Neural-network predictions for possibly hypothetical materials.

[ML-r2SCAN+U] Mn2GaSbO6(001) slab (P2_1/c), from the bulk band edges: valence band maximum below the vacuum level = 5.6 eV
[ML-r2SCAN] lutetium stannate (Fd-3m), at 300 K: isotopically pure κph = 2.4 W m-1 K-1
[ML-r2SCAN+rVV10] BaO (001) covered by Bi (0001) (remark: this method failed a lab check): work of separation = 0.4 J m-2
[ML-r2SCAN] amorphous Ge25As17Te58 (remark: a learned potential made the glass): total dielectric constant (electronic + ionic) = 23